ML estimates for materials that may not exist (not first-principles results).

Q: What does ML-r2SCAN+rVV10 give for R3m NiS(10-11) on I-42d CuGaSe2(101), fit 2 (remark: this method failed a lab check)?
A: The work of separation per unit area is 0.73 J/m².

Task: estimate the ML-r2SCAN result for Ag5Rh3 [P2/m].
Answer: rigidity modulus 47.3 GPa

Task: estimate the ML-r2SCAN+rVV10 with HSE06 band edges result for Cmcm ZrGe2(010) deposited on P3121 BaZnO2(10-12), lattice match 2 (remark: this method failed a lab check).
Answer: n-type SBH 0.82 eV

Q: What does ML-r2SCAN+rVV10 with HSE06 band edges give for P-4m2 InGaSb2(100) [zincblende (110)] on top of Fmmm Cs2P3(001)?
A: The valence-band edge of the film above that of the substrate is -0.20 eV.

Task: estimate the ML-r2SCAN result for Cs2Ga2O(AsO4)2 [P-1, No. 2].
Answer: enthalpy of formation -1.83 eV/atom

Task: estimate the ML-r2SCAN+rVV10 with HSE06 band edges result for I4/mcm KInTe2(100) on Imma Ca3GeO(001).
Answer: valence-band edge of the film above that of the substrate -1.92 eV

Task: estimate the ML-r2SCAN with hybrid band edges result for amorphous Ta0.9Hf0.1O2.45 on SiGe (remark: a learned potential made the glass; this method failed a lab check).
Answer: CBO (insulator minus the semiconductor) 1.00 eV

Q: What does ML-RPBE give for the (10-17) surface of BaTi2Se5 [R3m]?
A: The adsorption energy of atomic hydrogen at the GGA-RPBE level is 0.21 eV.

Task: estimate the ML-r2SCAN+rVV10 result for HgV2Cl [C2/m, No. 12].
Answer: estimated energy band gap 0.00 eV

Task: estimate the ML-r2SCAN with HSE06 band edges result for Ni on Ga's site in RuGa2 [Fddd] (in the growth that favours it most) (remark: further charges may be stable).
Answer: defect formation enthalpy with the Fermi energy at midgap 0.64 eV

Q: What does ML-HSE06 + spin-orbit coupling give for GaAs0.0625Sb0.9375/In0.3125Al0.6875As0.75Sb0.25 on GaSb(001) (remark: this method failed a lab check)?
A: The valence-band edge of the first layer above that of the second layer is 0.54 eV.

Q: What does ML-r2SCAN+rVV10 give for LaSbS3 [P212121, No. 19] (temperature: 300)?
A: The direction-averaged phonon thermal conductivity of the isotopically pure crystal at 300 K from the Boltzmann transport equation with r2SCAN is 0.91 W/mK.

Task: estimate the ML-r2SCAN+rVV10 result for the NbSe2–1L ZrS3 interface.
Answer: unrelaxed W_sep 0.27 J/m²

Task: estimate the ML-r2SCAN result for LaAgSn2(Sb2S6)2 [P-62m, No. 189].
Answer: rigidity modulus 16.2 GPa

Task: estimate the ML-HSE06 result for Ni2V3W(SO4)6 [P1].
Answer: estimated energy band gap 1.82 eV

Task: estimate the ML-r2SCAN, quasi-harmonic to first order result for Zr3Ni6Fe2 [Im-3m, No. 229].
Answer: r2SCAN-calculated average linear thermal expansivity at T = 300 K 10.3 10⁻⁶/K

Q: What does ML-r2SCAN give for Sc2NbO4(AsO4) [I-4m2, No. 119]?
A: The static k value is 17.7.

Q: What does an ML model of a dielectric-dependent hybrid + spin-orbit coupling give for β-Al1.5Ga0.5O3/β-Al1.25In0.25Ga0.5O3 on β-Ga2O3(010) (remark: this method failed a lab check)?
A: The conduction-band edge of the second layer above that of the first layer is -0.72 eV.

Task: estimate the ML-r2SCAN result for a pair of Ir_La and La_Ir antisite defects in La5Ir2O12 [C2/m, No. 12] (charge: 0).
Answer: defect formation energy E_form of a closely spaced antisite pair 3.53 eV

Q: What does ML-r2SCAN+rVV10 give for P6/mmm NdGa2(10-11) on I4/mmm SrO2(001) (remark: this method failed a lab check)?
A: The work of separation per unit area is 4.20 J/m².

Task: estimate the ML-HSE06 result for InBi3Te3AsP [P-1, No. 2].
Answer: enthalpy of formation -0.15 eV/atom

Q: What does ML-r2SCAN give for scandium in copper at 800 K?
A: The grain-boundary segregation free energy ΔG_seg is -0.79 eV.

Q: What does ML-HSE06 give for a nitrogen dopant on a tellurium site (N_Te) in KLa2PTe2 [P-3m1, No. 164] (remark: further charges may be stable)?
A: The acceptor ionization energy (0/-) is 0.19 eV.

Task: estimate the ML-r2SCAN result for the (010) facet of Cs12SrSn11Sb12S36 [Cm, No. 8].
Answer: γ_surf 0.19 J/m²